Estimates, from a fitted model

Columns: ML-estimated average atomic volume [Å³]; ML-estimated thermal conductivity [W/(m K)]; ML-estimated formation enthalpy [eV/at.]; ML-estimated Debye temperature θ_D [K]
NdGa2Co, 18.76 7.8 -0.58 290
NaSr2Mn5Si8O24, 12.12 2.42 -2.94 530
CrW4S8, 17.01 8.9 -0.81 320
Zr4Zn2Cu3P5, 15.97 14.7 -0.93 410
KZnSeBrO4, 19.12 1.13 -1.37 230
Cs0.3Rb0.7LuSe2, 29.9 1.72 -1.91 210
Li2Nb6O15, 11.38 2.89 -2.83 480
K3FeW3O12, 15.97 1.88 -2.23 280
Yb3Mg11B4, 19.78 20.5 -0.21 340
NaBH2S4, 18.38 1.44 -0.58 240
KCs2YbCl6, 33.5 0.94 -2.48 170
Eu3Ge2Sb4, 29.7 1.43 -0.80 190
Sr3As3ClO10, 15.40 1.86 -2.38 370
Sr3ZnTeO6, 15.11 1.01 -2.45 350
NaEuCr2O9, 14.41 2.53 -2.19 320
CoBi4S7, 23.9 0.88 -0.36 200